Estimated by a model fitted to DFT

- zirconia(110) [Fm3̄m] with a VTc(110) [Pm3̄m] overlayer: ML-predicted r2SCAN+rVV10 (remark: this method failed a lab check: work of separation) work of separation 2.19 J/m²
- hafnium carbide (100) [Fm3̄m] with a Pd₃B(001) [Pnma] overlayer: ML-predicted r2SCAN+rVV10 work of separation 2.54 J/m²
- zinc sulfide (110) [F4̄3m] with a cobalt distannide (100) [I4/mcm] overlayer: ML-predicted r2SCAN+rVV10 (remark: this method failed a lab check: work of separation) work of separation 0.51 J/m²
- V₃Sn(110) [Pm3̄n] with an YAg(110) [Pm3̄m] overlayer: ML-predicted r2SCAN+rVV10 work of separation 3.27 J/m²
- TmIn₃(111) [Pm3̄m] with a V₃Ge(111) [Pm3̄n] overlayer: ML-predicted r2SCAN+rVV10 work of separation 3.07 J/m²
- lanthanum monotelluride (100) [Fm3̄m] with a zirconium disilicide (010) [Cmcm] overlayer: ML-predicted r2SCAN+rVV10 work of separation 1.95 J/m²
- P6/mmm BaAg5(10-10) on P63mc InN(10-10): ML-predicted r2SCAN+rVV10 (remark: this method failed a lab check: work of separation) work of separation 2.03 J/m²
- SnSb₂Te₄(0001) [R3̄m] with an iridium oxide (100) [P4₂/mnm] overlayer: ML-predicted r2SCAN+rVV10 (remark: this method failed a lab check: work of separation) work of separation 0.93 J/m²
- silver aluminate (101̄0) [P6₃/mmc] with a HfW₂(100) [Fd3̄m] overlayer: ML-predicted r2SCAN+rVV10 (remark: this method failed a lab check: work of separation) work of separation 2.56 J/m²
- potassium nitrate (112̄0) [R3m] with a SrCaGe(001) [Pnma] overlayer: ML-predicted r2SCAN+rVV10 work of separation 1.04 J/m²
- dicalcium stannide (001) [Pnma] with a SrHg(100) [Pm3̄m] overlayer: ML-predicted r2SCAN+rVV10 (remark: this method failed a lab check: work of separation) work of separation 1.22 J/m²
- P63/mmc Ta2GaC(0001) on Fm-3m TbTe(100): ML-predicted r2SCAN+rVV10 work of separation 2.19 J/m²
- I-42d AgInTe2(001) on F-43m BAs(100): ML-predicted r2SCAN+rVV10 work of separation 1.35 J/m²
- tantalum(110) [Im3̄m] with a Mo₅Ge₃(110) [I4/mcm] overlayer: ML-predicted r2SCAN+rVV10 work of separation 4.45 J/m²
- silver subfluoride (101̄0) [P3̄m1] with a manganese arsenide (101̄0) [P6₃/mmc] overlayer: ML-predicted r2SCAN+rVV10 work of separation 1.35 J/m²
- SrN₆(011) [Fddd] with a PdGa(110) [P2₁3] overlayer: ML-predicted r2SCAN+rVV10 (remark: this method failed a lab check: work of separation) work of separation 0.45 J/m²